ML-r2SCAN shifted to the HSE06 gap gives MgPtS3 [R3c] a refractive index at 589 nm (across c) of 4.2.